Values estimated by a neural network for possibly hypothetical materials

Crystal & Space group & System & Theory & Result \\
\hline
Ba$_5$Sn$_2$O$_9$ & I4/mmm & - & ML-r²SCAN shifted to the HSE06 gap & direct absorption at 589 nm 0.0 per μm \\
AgInGeSe$_4$ & I$\bar{4}$ & 300 K & ML-r²SCAN+rVV10 & median free path (heat carriers) 55 nm \\